Surrogate-model predictions for materials that may not exist (not simulated directly).

orthorhombic Ga2Co3Ge2 (Cmmm, orthorhombic) by ML-r2SCAN meta-GGA => formation energy from the elements 0.0 eV per atom
interface of β-Al0.5In0.25Ga1.25O3 with β-Al1.25In0.25Ga0.5O3 on a (010) β-In0.25Ga1.75O3 substrate by an ML model of a dielectric-dependent hybrid + spin-orbit coupling (remark: this method failed a lab check) => conduction band offset (second layer relative to the first layer) 0.5 eV
glassy Ta-W (46 at.% W, balance Ta) by ML-r2SCAN meta-GGA (remark: a learned potential made the glass) => material density 16.5 g/cm³
Os3Au–a-ZrO2 interface by ML-r2SCAN meta-GGA (remark: a learned potential made the glass) => work of separation W_sep without relaxation 1.2 J m-2
orthorhombic calcium titanate (CaTiO3) (Pbam, orthorhombic), vacancy-mediated calcium self-diffusion, ion charge: 2, path: the easiest by ML-HSE06 on a learned potential's paths => migration energy 2.7 eV
triclinic NaKS2O7 (P-1, triclinic) by ML-r2SCAN+rVV10 => electron band mass 0.6 mₑ
Ru2Be2Al (I4/mmm) by ML-r2SCAN meta-GGA => shear modulus μ 110 GPa
Si covered by a-Sn0.7La0.3Te1.85 by ML-r2SCAN with hybrid band edges (remark: a learned potential made the glass; this method failed a lab check) => conduction band offset (insulator relative to the semiconductor) 0.9 eV
amorphous Si10Ge7Te83 by ML-r2SCAN+D3 (remark: a learned potential made the glass) => formation energy 0.1 eV per atom
interface of In0.375Al0.5625Ga0.0625N with GaN on a (10−10) GaN substrate by ML-HSE06 + spin-orbit coupling (remark: this method failed a lab check) => conduction band offset (second layer relative to the first layer) 0.4 eV
orthorhombic CdHgSeS (101) surface (I2_12_12_1, orthorhombic) by ML-r2SCAN meta-GGA => ionization potential (IP) 5.9 eV
amorphous Al30In32Se38 by ML-r2SCAN meta-GGA (remark: a learned potential made the glass) => total dielectric constant (electronic + ionic) 18